Neural-network predictions for known or invented materials (not calculations)

| formula | theory | interface energy [J/m²] |
|---|---|---|
| Ti3Ir contact on AlGaAs2 (001) | ML-r²SCAN | 0.21 |
| YSi contact on AlN (000-1) | ML-r²SCAN | 1.84 |
| Ni3Sn4 on InAs(001) | ML-r²SCAN | 0.83 |
| Rh2Si contact on CdSe (000-1) | ML-r²SCAN | 1.18 |
| LaPd3 contact on AlN (000-1) | ML-r²SCAN | 1.65 |
| YTe on Ge(111) | ML-r²SCAN | 0.01 |
| TiAl contact on InAlP2 (001) | ML-r²SCAN | 0.06 |
| PdTe contact on 4H-SiC (0001) | ML-r²SCAN | 1.21 |
| ReB2 on 6H-SiC(000-1) | ML-r²SCAN | 2.64 |
| Hf3Rh5 contact on CdZnTe2 (110) | ML-r²SCAN | 0.90 |
| TiZn3 contact on InAs (100) | ML-r²SCAN | 0.48 |
| Cr3Si contact on GaSb (110) | ML-r²SCAN | 2.00 |
| Re3B on GaSb(110) | ML-r²SCAN | 1.68 |
| Pt3Sn contact on SiGe (100) | ML-r²SCAN | -0.86 |
| Zr3Si2 contact on Ge (111) | ML-r²SCAN | 0.43 |
| RuAl contact on Ge (100) | ML-r²SCAN | 0.95 |
| LaRu2 contact on SiGe (110) | ML-r²SCAN | -1.34 |
| NbAl3 contact on AlGaAs2 (110) | ML-r²SCAN | 1.32 |
| Nb3Ge contact on 6H-SiC (0001) | ML-r²SCAN | 1.73 |
| Mo2B contact on ZnS (110) | ML-r²SCAN | 1.68 |
| TiIr contact on GaN (000-1) | ML-r²SCAN | 0.26 |
| IrSn2 contact on BP (001) | ML-r²SCAN | 1.16 |
| MgIr2 contact on Cd2SeTe (110) | ML-r²SCAN | 0.66 |
| VNi2Ga on AlN(000-1) | ML-r²SCAN | 2.15 |